{"formula": "NaSbO3", "sg": "Fd-3m", "case": "at 300 K", "xc": "ML-r²SCAN", "median mean free path Λ of thermal energy carriers [nm]": 26.3}
{"formula": "rhombohedral AlLiSe2", "sg": "R-3m, rhombohedral", "xc": "ML-r²SCAN", "polaron effective mass mp* (holes) [mₑ]": 1.24}
{"formula": "Ce2SeCl4", "sg": "R-3m", "xc": "ML-r2SCAN+U", "Debye temperature TD [K]": 213}
{"formula": "trigonal Ag2BaMgP2", "sg": "P-3m1, trigonal", "xc": "ML-r²SCAN", "volume per atom [A^3/atom]": 21.6}
{"formula": "monoclinic La8Sb3Si3", "sg": "C2, monoclinic", "xc": "ML-r2SCAN+rVV10", "D(EF) [per eV per atom]": 0.93}
{"formula": "ZrCoBr6", "sg": "P-1", "xc": "ML-r2SCAN+rVV10 shifted to the HSE06 gap", "long-wavelength index of refraction": 2.08}
{"formula": "Fe2SmO2(BO3)", "sg": "Pbam", "xc": "ML-r2SCAN+U", "Young's modulus E [GPa]": 142}
{"formula": "tetragonal Cu3Fe8Zn", "sg": "P4/mmm, tetragonal", "xc": "ML-r²SCAN", "Young's modulus E [GPa]": 147}